{"compound": "PdPt6Au", "space_group": "Amm2", "method": "ML-DFT (r2SCAN)", "r.m.s. Fermi speed [×10⁵ m/s]": 3.39}